LiCu4Ga15As10S10 in P-4, no. 81 by ML-hybrid DFT (HSE06) => estimated band gap 1.29 eV
Rb2Cd2Si2O7 in P-31m, no. 162 by ML-hybrid DFT (HSE06) => estimated band gap 4.34 eV
Y3BiO6 in P1, no. 1 by ML-DD-r2SCANH with spin-orbit coupling => estimated band gap 4.13 eV
Li3CoMnO5 in C2/m, no. 12 by ML-hybrid DFT (HSE06) => estimated band gap 3.61 eV
BaZnSiO4 in Pnma by ML-hybrid DFT (HSE06) => estimated band gap 5.24 eV
Ba2SrFe6 in P-1, no. 2 by ML-DD-RSH-CAM with spin-orbit coupling => estimated band gap 0.88 eV
Sr5AsAtN2 in C2/m, no. 12 by ML-HSE06+D3 => estimated band gap 1.53 eV
BeTl2Cd4Te6 in C2/m by ML-DD-r2SCANH with spin-orbit coupling => estimated band gap 1.63 eV
CaMgCd2Se4 in Pmn2_1, no. 31 by ML-hybrid DFT (HSE06) => estimated band gap 2.67 eV
Ba3In2Te6 in R-3c by ML-hybrid DFT (HSE06) => estimated band gap 1.99 eV
Al3CrSe4 in P6/m by ML-hybrid DFT (HSE06) => estimated band gap 0.53 eV
Na3TlCd10Se12 in Amm2, no. 38 by ML-hybrid DFT (HSE06) => estimated band gap 1.69 eV